# Machine-learning estimates for possibly hypothetical materials

Calculations on CeBiO3 [P21/m] with ML-r²SCAN+U shifted to the HSE06 gap yield an onset of direct absorption at 1 per μm of 2.53 eV.

With ML-r²SCAN+rVV10, we obtain for C10Li18CoF2O8 [P21/c] a gap slope with pressure of -9 meV/GPa.